Machine-learning estimates, not calculations

estimated r2SCAN+rVV10 run on Pt2Si(100) on top of SrAg5(0001) finished: work of separation = 2.55 J/m²